crystal, functional, remark, electron barrier height [eV]
a-Si0.6Sc0.4O1.8 on Si, ML-r2SCAN with hybrid band edges, a learned potential made the glass; this method failed a lab check, 2.25
a-Al0.7Ga0.3O1.5 on InP, ML-r2SCAN with hybrid band edges, a learned potential made the glass; this method failed a lab check, 1.92
amorphous Hf0.5Si0.5O1.71N0.19 on GaN, ML-r2SCAN with hybrid band edges, a learned potential made the glass; this method failed a lab check, 2.67
amorphous P0.7Tb0.3O2.2 on GaN, ML-r2SCAN with hybrid band edges, a learned potential made the glass; this method failed a lab check; 4f levels left out, 4.23
a-Hf0.9Sc0.1O1.95 on 1L MoTe2, ML-r2SCAN with hybrid band edges, a learned potential made the glass; this method failed a lab check, 1.81
a-Ti0.7Si0.3O2 on SiGe, ML-r2SCAN with hybrid band edges, a learned potential made the glass; this method failed a lab check, 0.92
a-Ga0.8Nb0.2O1.7 on 4H-SiC, ML-r2SCAN with hybrid band edges, a learned potential made the glass; this method failed a lab check, -0.25
a-Al0.7Y0.3O1.5 on Si, ML-r2SCAN with hybrid band edges, a learned potential made the glass; this method failed a lab check, 1.66
amorphous Ti0.5Si0.5O1.71N0.19 on 4H-SiC, ML-r2SCAN with hybrid band edges, a learned potential made the glass; this method failed a lab check, 0.50
amorphous Sc0.6Zr0.4O1.7 on Si3Ge, ML-r2SCAN with hybrid band edges, a learned potential made the glass; this method failed a lab check, 1.64
a-Ga2O3 on InGaAs2, ML-r2SCAN with hybrid band edges, a learned potential made the glass; this method failed a lab check, 0.67
a-Ga0.7Zr0.3O1.65 on 1L WS2, ML-r2SCAN with hybrid band edges, a learned potential made the glass; this method failed a lab check, 0.53
a-Ti0.8Hf0.2Te2 on 1L WS2, ML-r2SCAN with hybrid band edges, a learned potential made the glass; this method failed a lab check, 0.91
amorphous Al0.6Sc0.4O1.5 on monolayer MoSe2, ML-r2SCAN with hybrid band edges, a learned potential made the glass; this method failed a lab check, 2.14
amorphous Sm0.7Si0.3O1.41N0.16 on Ge, ML-r2SCAN with hybrid band edges, a learned potential made the glass; this method failed a lab check; 4f levels left out, 2.72
amorphous Ti0.6Hf0.4O2 on GaP, ML-r2SCAN with hybrid band edges, a learned potential made the glass; this method failed a lab check, 0.41
amorphous Tb1O1.29N0.14 on 4H-SiC, ML-r2SCAN with hybrid band edges, a learned potential made the glass; this method failed a lab check; 4f levels left out, -0.19
amorphous Hf0.5Sc0.5O1.5N0.17 on SiGe, ML-r2SCAN with hybrid band edges, a learned potential made the glass; this method failed a lab check, 1.83
amorphous Ta0.5Tb0.5O1.71N0.19 on 4H-SiC, ML-r2SCAN with hybrid band edges, a learned potential made the glass; this method failed a lab check; 4f levels left out, 0.08
a-Ge0.7Ta0.3O2.15 on 4H-SiC, ML-r2SCAN with hybrid band edges, a learned potential made the glass; this method failed a lab check, 0.58
amorphous P0.8Ti0.2O2.4 on GaAs, ML-r2SCAN with hybrid band edges, a learned potential made the glass; this method failed a lab check, 2.01
amorphous Zr0.6Mg0.4O1.6 on Si, ML-r2SCAN with hybrid band edges, a learned potential made the glass; this method failed a lab check, 1.47
a-B0.8Ti0.2O1.6 on Si, ML-r2SCAN with hybrid band edges, a learned potential made the glass; this method failed a lab check, 1.62
a-Ba0.9Al0.1O1.05 on 1L MoTe2, ML-r2SCAN with hybrid band edges, a learned potential made the glass; this method failed a lab check, 2.45